hexagonal CoPbGeO4 (space group P6_3, #173) by ML-r2SCAN+U => shear modulus 21.5 GPa
amorphous (B2O3)0.361(Ta2O5)0.18(HfO2)0.361(Nb2O5)0.098 by ML-r2SCAN with HSE06's shift (remark: a learned potential made the glass; this method failed a lab check) => predicted Tauc gap 4.65 eV
cubic Pd7Lu(111) surface (space group Fm-3m, #225) by ML-RPBE => adsorption energy of N by RPBE 0.58 eV
orthorhombic Bi4Fe2VLa2O14 (space group Pnma, #62), 300 K by ML-r2SCAN => isotopically pure lattice thermal conductivity 1.51 W/(m K)